CuAu(101)/B-terminated CuAl2-structured W₂B(001) interface | ML-r²SCAN+rVV10 (remark: this method failed a lab check) | work of separation (WoS): 2.93 J/m²
monolayer BiOI supported on Tl(101̄0) | ML-r²SCAN+rVV10 | work of separation without relaxation: 0.32 J/m²
Zr₆Zn₅In (space group Cmmm, orthorhombic) | ML-r2SCAN | plasma energy: 2.61 eV
amorphous Hf83Mg9La8 oxide | ML-r²SCAN+rVV10 (remark: a learned potential made the glass) | formation energy E_f: -3.70 eV/atom
SiC:H glass (70 at.% Si, 9 at.% C and 21 at.% H, ρ = 1.996 g/cm³) | ML-r²SCAN+rVV10 (remark: a learned potential made the glass) | Young's modulus: 82 GPa
VCuBi₃O₈ (space group P2₁2₁2₁, orthorhombic) | ML-r2SCAN | effective mass of electrons: 13.3 m0
(011) Te₂₄O₄₉ surface (space group P1, triclinic) | ML-r²SCAN+rVV10 | E_vac − E_VBM: 6.26 eV
(001) SrHClF₂ surface (space group P2₁/m, monoclinic), from the bulk band edges | ML-r2SCAN | E_vac − E_VBM: 7.72 eV